Machine-learning estimates, not calculations

Formula, Functional, Remark, Work of separation [J/m²]
hexagonal gallium nitride (0001)B covered by hexagonal Ta4AlC3(0001), ML-estimated r2SCAN+rVV10, this method failed a lab check: work of separation, 4.1
tetragonal copper dialuminide (110) covered by CsCl-type TiTc(111), ML-estimated r2SCAN+rVV10, -, 4.3
cubic actinium dihydride (111) covered by cubic cobalt disilicide (110), ML-estimated r2SCAN+rVV10, -, 2.2
hexagonal tantalum disulfide (0001) covered by CrB-type nickel monoboride (010), ML-estimated r2SCAN+rVV10, -, 1.3
face-centered cubic thorium(111) covered by body-centered cubic lithium(111), ML-estimated r2SCAN+rVV10, -, 1.3
ruthenium dioxide (101) with a zinc(0001) overlayer, ML-estimated r2SCAN+rVV10, "this method has passed no lab check, and failed one on pairs that react", 1.6
cubic carbon(111) covered by hexagonal silicon nitride (10-10), ML-estimated r2SCAN+rVV10, -, 3.2
GdFeO3-type SRO(100) covered by hexagonal copper(II) sulfide (0001), ML-estimated r2SCAN+rVV10, -, 1.5
tetragonal strontium disulfide (001) covered by cubic thorium mononitride (111), ML-estimated r2SCAN+rVV10, this method failed a lab check: work of separation, 3.1
trigonal silicon nitride (10-10) covered by orthorhombic lanthanum rhodate (100), ML-estimated r2SCAN+rVV10, -, 3.5
C49-structured titanium disilicide (001) with a lanthanum(111) overlayer, ML-estimated r2SCAN+rVV10, "this method has passed no lab check, and failed one on pairs that react", 2.6
hexagonal zinc(0001) covered by hexagonal close-packed osmium(10-10), ML-estimated r2SCAN+rVV10, -, 3.8
tetragonal lutetium orthovanadate (100) covered by cubic iridium(111), ML-estimated r2SCAN+rVV10, this method failed a lab check: work of separation, 1
hexagonal potassium bismuthide (10-10) covered by cubic iridium(100), ML-estimated r2SCAN+rVV10, this method failed a lab check: work of separation, 1.7
trigonal magnesium bromide (0001) covered by monoclinic tantalum trisulfide (10-1), ML-estimated r2SCAN+rVV10, this method failed a lab check: work of separation, 0.2
A15 Nb3Te(100) covered by tetragonal NbRu(101), ML-estimated r2SCAN+rVV10, -, 3.9
YLF(101) with a magnesium(0001) overlayer, ML-estimated r2SCAN+rVV10, this method failed a lab check: a work of adhesion's change between two substrates, 0.4
I4/mmm Y2BiO2(001) on Pm-3m TlBr(110), ML-estimated r2SCAN+rVV10, this method failed a lab check: work of separation, 1.4
tetragonal BaNb4O6(100) covered by tetragonal TaRu(110), ML-estimated r2SCAN+rVV10, -, 3.8
tetragonal Nb5Se4(110) covered by cubic ZrIr3(100), ML-estimated r2SCAN+rVV10, -, 2.8
cubic calcium oxide (100) covered by fcc copper(111), ML-estimated r2SCAN+rVV10, this method failed a lab check: work of separation, 0.8
Ru(0001) on Sr-ended SrZrO3(101) (orthorhombic perovskite structure), ML-estimated r2SCAN+rVV10, this method failed a lab check: a work of adhesion's change between two substrates, 1
Fd-3m Ti2C(100) on Fm-3m TaC(100), ML-estimated r2SCAN+rVV10, -, 4.6
hexagonal YGa2(10-11) covered by orthorhombic hafnium monosilicide (210), ML-estimated r2SCAN+rVV10, -, 2.1